# ML estimates for possibly hypothetical materials (not calculations)

amorphous Ta71Y29 oxide by ML-hybrid DFT (HSE06) (remark: a learned potential made the glass) -> predicted electronic band gap taking tail states into account 4.7 eV
amorphous As39Si12Te21Se28 by ML-r2SCAN+D3 (remark: a learned potential made the glass) -> predicted band gap Eg excluding band-tail states 1.5 eV
melt-quenched amorphous Ti₀.₄₁Ga₀.₃₇La₀.₂₂O₁.₇₀₅ by ML-DFT (r2SCAN) (remark: a learned potential made the glass) -> predicted electronic band gap taking tail states into account 3.4 eV
amorphous Ti52Mg29Si19 oxide by ML-hybrid DFT (HSE06) (remark: a learned potential made the glass) -> predicted electronic band gap taking tail states into account 4.2 eV
melt-quenched amorphous Si₀.₉₁La₀.₀₉OxNy (N/(N+O) = 0.16) by ML-DFT (r2SCAN) (remark: a learned potential made the glass) -> predicted electronic band gap taking tail states into account 3.6 eV
melt-quenched amorphous Sb₁₁Se₄₄Si₄Te₄₁ by ML-r2SCAN+D3 (remark: a learned potential made the glass) -> predicted band gap Eg excluding band-tail states 1.0 eV
amorphous Si81Ta12Al7 oxide by ML-hybrid DFT (HSE06) (remark: a learned potential made the glass) -> predicted electronic band gap taking tail states into account 5.3 eV
melt-quenched amorphous La₀.₅₂Si₀.₂₅Ta₀.₂₃O₁.₈₅₅ by ML-hybrid DFT (HSE06) (remark: a learned potential made the glass) -> predicted electronic band gap taking tail states into account 5.3 eV